Values estimated by a neural network (not first-principles results):

Crystal, Method, Remark, Hole barrier from the first layer into the second [eV]
"InxGa1−xSb (x = 0.3125)/In0.25Al0.75As0.4375Sb0.5625 interface, strained to InP (001)", ML-HSE06 + spin-orbit coupling, this method failed a lab check, 0.77
AlAs/Hg0.1875Mg0.8125S on GaAs(001), ML-HSE06 + spin-orbit coupling, this method failed a lab check, 1.54
In0.0625Al0.9375P/Al0.375Ga0.625P on GaAs(001), ML-HSE06 + spin-orbit coupling, this method failed a lab check, -0.36
"Si1−xGex (x = 0.1875)/Si0.40625Ge0.5625Sn0.03125 interface, strained to Ge (110)", ML-HSE06 + spin-orbit coupling, this method failed a lab check, -0.23